Estimates, from a fitted model

For each compound: ML-estimated melting point [K]; ML-estimated highest zone-center phonon frequency [cm⁻¹]
SOF₂ | 160 1200
CdSiSb₂ | 820 330
Zn0.88Ca0.12O | 1900 600
RuRb₃Cl₆ | 770 320
Sb₁.₂P₀.₈Te (P-3m1) | 750 260
BiSr₂Cl₈I | 750 290
Bi2Co3S2 | 1100 380
Al₉GeAu₃ | 1100 330